Read every value below as a machine-learned estimate of what the stated method would give, not as a calculation or measurement. Some random noise has been added.

We consider iron(110) on molybdenum monoboride (112) (α-MoB structure) with chlorine impurities at 1.0e15 cm⁻² between them (remark: this method has passed no lab check, and failed one on pairs that react), for which the surrogate r2SCAN+rVV10 separation energy per unit area (after relaxation, impurity kept on the side that minimizes the energy) is 0.6 J m⁻².
Surrogate DFT (r2SCAN) predicts the relaxed interfacial work of separation for ruthenium(0001) on lead(II) oxide (001) (litharge structure) with 7.4 atoms of fluorine per square nanometre between them (remark: not checked against measurements) to be 0.8 J m⁻².
For copper(001) on TiSi-terminated pentatitanium trisilicide (0001) (Mn5Si3 structure) with 1.0e15 silicon atoms per square centimetre where the two meet (remark: not checked against measurements), surrogate DFT (r2SCAN) gives the film-substrate work of separation (including relaxation, with the impurity remaining on the surface where it is more stable) as 2.2 J m⁻².
We report the surrogate DFT (r2SCAN) relaxed work of separation for niobium(110) on hafnium nitride (110) (rock salt structure) with 1/3 ML of phosphorus trapped beneath the film (remark: not checked against measurements) as 2.1 J m⁻².
